Learned estimates of DFT results for real and hypothetical materials

When substitutional F on the S site in LiZn3InS5 (C2, #5) is calculated with an ML model of the study of a defect (r2SCAN+rVV10, against HSE06's band edges) (remark: further charges may be stable), the defect's formation energy in mid-gap, under the growth that favours it is 1.29 eV.
We ran ML-r2SCAN+rVV10 with HSE06 band edges on substitutional Nb on the Mo site in WMoTe2Se2 (P-6m2, #187) (at the allowed chemical potentials that minimize its formation energy) (remark: further charges may be stable) and found that its formation energy with Fermi level in mid gap is -0.08 eV.
When substitutional Se on the As site in Ba2Sr3As4 (P2_1/c, #14) (at the allowed chemical potentials that minimize its formation energy) is calculated with ML-r2SCAN+rVV10 with HSE06 band edges (remark: further charges may be stable), the formation energy with Fermi level in mid gap is 0.25 eV.
When Cr on Cu's site in Cu2ZnSnSe4 (I-4) (in the growth that favours it most) is calculated with ML-r2SCAN with HSE06 band edges (remark: further charges may be stable), the formation energy with Fermi level in mid gap is 1.29 eV.